Estimated by a model fitted to DFT

4H-carborundum, substitutional Sr impurity at the C site adjacent to a substitutional Ga impurity at the Si site by ML-predicted HSE06 hybrid DFT (remark: shallow levels aren't counted) → donor level (0/+) above Ev 1.46 eV
monoclinic hafnium(IV) oxide, substitutional Na impurity at the Hf site adjacent to a substitutional N impurity at the O site by estimated HSE06 hybrid DFT → Eb for N_O^{•} + Na_Hf′ -> (N_O–Na_Hf)^{×} (> 0 is attractive) 3.1 eV
α-aluminum(III) oxide, substitutional Hf impurity at the Al site adjacent to a substitutional As impurity at the O site by estimated HSE06 hybrid DFT (remark: shallow levels aren't counted) → transition level (4+/5+) above Ev 0.25 eV
alpha-quartz silicon(IV) oxide in P3221, #154, substitutional Zn impurity at the Si site adjacent to a substitutional Cu impurity at the Si site by ML-estimated HSE06 hybrid DFT (remark: shallow levels aren't counted) → double acceptor level (2−/−) above Ev 2.98 eV
diamond cubic elemental silicon in Fd-3m, #227, substitutional Sb atom adjacent to a substitutional Pd atom by ML-HSE06 hybrid DFT → Eb for Pd_Si^{×} + Sb_Si^{•} -> (Pd_Si–Sb_Si)^{•} (> 0 is attractive) 0.23 eV
rutile titanium(IV) oxide in P42/mnm, #136, K in an interstitial position adjacent to a substitutional Re impurity at the Ti site by ML-estimated HSE06 hybrid DFT (remark: shallow levels aren't counted) → transition level (3+/4+) above Ev 2.01 eV